ML estimates (not first-principles results):

Calculations on La$_{2}$Zr$_{2}$S$_{5}$Te$_{2}$ in I4/mmm with ML-r2SCAN+rVV10 yield a dE_g/dP of -62 meV/GPa.
Calculations on AlSi$_{8}$C$_{8}$N in P3m1 with ML-r2SCAN+rVV10 yield a dE_g/dP of -2 meV/GPa.
With ML-r²SCAN, we obtain for double perovskite Sr$_{2}$GdSbO$_{6}$ a dE_g/dP of 48 meV/GPa.
Calculations on Ag$_{4}$Si$_{5}$O$_{12}$ in I$\bar{4}$ with ML-r²SCAN yield a dE_g/dP of -2 meV/GPa.
With ML-r²SCAN, we obtain for KCd(NO$_{2}$)$_{3}$ in P4/mbm a dE_g/dP of -55 meV/GPa.
With ML-r²SCAN, we obtain for CaTaSbO6 in I41/a a dE_g/dP of 31 meV/GPa.
With ML-r2SCAN+rVV10, we obtain for NbCu(SeO4)(OH) in P21/m a dE_g/dP of -7 meV/GPa.
Calculations on BaCaSiS$_{4}$ in P2$_{1}$/m with ML-r2SCAN+rVV10 yield a dE_g/dP of -35 meV/GPa.
With ML-r2SCAN+rVV10, we obtain for As2O2Cl6 in I-4m2 a dE_g/dP of -75 meV/GPa.
With ML-r²SCAN, we obtain for Ba2Cu(BO3)2 in P21/c a dE_g/dP of 7 meV/GPa.
With ML-r²SCAN, we obtain for K$_{3}$Li$_{18}$HfBi$_{3}$O$_{20}$ in R$\bar{3}$m a dE_g/dP of 45 meV/GPa.
With ML-r²SCAN, we obtain for CsLiMn$_{2}$Be$_{2}$Se$_{5}$ in C2/c a dE_g/dP of -55 meV/GPa.
Calculations on Mg2SnTe3 in Immm with ML-r2SCAN+rVV10 yield a dE_g/dP of -39 meV/GPa.
Calculations on NaZnP$_{3}$O$_{9}$ in Pbcm with ML-r²SCAN yield a dE_g/dP of 41 meV/GPa.
Calculations on NaFe(NH$_{2}$)$_{4}$ in P2$_{1}$/c with ML-r2SCAN+rVV10 yield a dE_g/dP of 1 meV/GPa.
Calculations on Al$_{3}$SnAsO$_{9}$ in P$\bar{3}$1c with ML-r²SCAN yield a dE_g/dP of 55 meV/GPa.
Calculations on TlPbF7 in P21/c with ML-r²SCAN yield a dE_g/dP of 40 meV/GPa.
With ML-r2SCAN+U, we obtain for Al2H3F3 in P1 a dE_g/dP of 51 meV/GPa.
With ML-r2SCAN+U, we obtain for BaAg(PO$_{4}$)$_{2}$ in C2/m a dE_g/dP of 14 meV/GPa.
With ML-r²SCAN, we obtain for Ca$_{3}$Ga$_{2}$Sn$_{4}$O$_{14}$ in I2$_{1}$2$_{1}$2$_{1}$ a dE_g/dP of 52 meV/GPa.
With ML-r²SCAN, we obtain for Ti2Rh2GeSi in Pm a dE_g/dP of 0 meV/GPa.
Calculations on MgSc$_{2}$HfS$_{6}$ in R3 with ML-r²SCAN yield a dE_g/dP of -15 meV/GPa.
Calculations on SrMo$_{2}$I$_{6}$Br$_{2}$ in R$\bar{3}$m with ML-r2SCAN+U+rVV10 yield a dE_g/dP of -65 meV/GPa.
Calculations on Ca$_{2}$CuF$_{8}$ in C2/m with ML-r2SCAN+U yield a dE_g/dP of -9 meV/GPa.
With ML-r²SCAN, we obtain for Na2Nb3Br9 in C2/m a dE_g/dP of -22 meV/GPa.
Calculations on MgB$_{12}$N$_{2}$ in C2/c with ML-r²SCAN yield a dE_g/dP of -1 meV/GPa.
Calculations on LiZrBi3Se3O12 in P1 with ML-r²SCAN yield a dE_g/dP of 4 meV/GPa.
With ML-r²SCAN, we obtain for SrPd$_{2}$F$_{6}$ in C2/c a dE_g/dP of -10 meV/GPa.
Calculations on Y3LuO6 in P-3m1 with ML-r2SCAN+U yield a dE_g/dP of 13 meV/GPa.
Calculations on selenium trioxide (SeO$_{3}$) in P2$_{1}$ with ML-r²SCAN yield a dE_g/dP of 21 meV/GPa.
Calculations on KNd$_{2}$CuTe$_{4}$ in P3 with ML-r²SCAN (remark: 4f levels left out) yield a dE_g/dP of -64 meV/GPa.
Calculations on CdAl$_{4}$P$_{4}$S in R3m with ML-r²SCAN yield a dE_g/dP of -22 meV/GPa.